# A fitted model's guesses for real and hypothetical materials

## a-SiO2/a-HfO2 heterostructure with a ternary oxide interlayer of 75 cation% Ba and 25 cation% Sn
ML-r2SCAN results
remark: a learned potential made the glass; this method failed a lab check; the HfO2 is largely crystalline
Vth shift: -1.099 V

## a-SiO2/a-HfO2 heterostructure with a ternary oxide interlayer of 75 cation% Pr and 25 cation% Te
ML-r2SCAN results
remark: a learned potential made the glass; this method failed a lab check; the HfO2 is largely crystalline
Vth shift: -0.581 V

## a-SiO2/a-HfO2 (oxide layer: 50% Gd + 50% Sc, 3.6×10¹⁴ cations/cm²)
ML-r2SCAN results
remark: a learned potential made the glass; this method failed a lab check; the HfO2 is largely crystalline
Vth shift: -0.297 V

## amorphous SiO2/HfO2 with an oxide layer of Bi, at 3.6×10¹⁴ cations/cm²
ML-r2SCAN results
remark: a learned potential made the glass; this method failed a lab check; the HfO2 is largely crystalline
Vth shift: -0.719 V

## a-SiO2/a-HfO2 (oxide layer: 50% B + 50% W, 3.6×10¹⁴ cations/cm²)
ML-r2SCAN results
remark: a learned potential made the glass; this method failed a lab check; the HfO2 is largely crystalline
Vth shift: -0.211 V

## a-SiO2/a-HfO2 heterostructure with a ternary oxide interlayer of 75 cation% Al and 25 cation% Na
ML-r2SCAN results
remark: a learned potential made the glass; this method failed a lab check; the HfO2 is largely crystalline
Vth shift: -0.460 V

## a-SiO2/a-HfO2 heterostructure with a ternary oxide interlayer of 75 cation% Ba and 25 cation% Ho
ML-r2SCAN results
remark: a learned potential made the glass; this method failed a lab check; the HfO2 is largely crystalline
Vth shift: -1.149 V

## a-SiO2/a-HfO2 heterostructure with a ternary oxide interlayer of 75 cation% Ge and 25 cation% W
ML-r2SCAN results
remark: a learned potential made the glass; this method failed a lab check; the HfO2 is largely crystalline
Vth shift: -0.161 V

## a-SiO2/a-HfO2 heterostructure with a ternary oxide interlayer of 75 cation% Tl and 25 cation% In
ML-r2SCAN results
remark: a learned potential made the glass; this method failed a lab check; the HfO2 is largely crystalline
Vth shift: -1.008 V

## SiO2/HfO2 (amorphous, dipole layer: W oxide, cation dose: 10.9×10¹⁴/cm²)
ML-r2SCAN results
remark: a learned potential made the glass; this method failed a lab check; the HfO2 is largely crystalline
Vth shift: -0.222 V

## a-SiO2/a-HfO2 heterostructure with a ternary oxide interlayer of 50 cation% Ta and 50 cation% V
ML-r2SCAN results
remark: a learned potential made the glass; this method failed a lab check; the HfO2 is largely crystalline
Vth shift: -0.288 V

## amorphous SiO2/HfO2 with an oxide layer of 75% Y and 25% Mo
ML-r2SCAN results
remark: a learned potential made the glass; this method failed a lab check; the HfO2 is largely crystalline
Vth shift: -0.318 V

## a-SiO2/a-HfO2 heterostructure with a ternary oxide interlayer of 50 cation% Po and 50 cation% P
ML-r2SCAN results
remark: a learned potential made the glass; this method failed a lab check; the HfO2 is largely crystalline
Vth shift: -1.024 V

## a-SiO2/a-HfO2 heterostructure with a ternary oxide interlayer of 75 cation% La and 25 cation% Ti
ML-r2SCAN results
remark: a learned potential made the glass; this method failed a lab check; the HfO2 is largely crystalline
Vth shift: -0.496 V

## a-SiO2/a-HfO2 heterostructure with a ternary oxide interlayer of 75 cation% Pa and 25 cation% B
ML-r2SCAN results
remark: a learned potential made the glass; this method failed a lab check; the HfO2 is largely crystalline
Vth shift: -0.235 V

## a-SiO2/a-HfO2 heterostructure with a ternary oxide interlayer of 75 cation% Ba and 25 cation% Li
ML-r2SCAN results
remark: a learned potential made the glass; this method failed a lab check; the HfO2 is largely crystalline
Vth shift: -1.304 V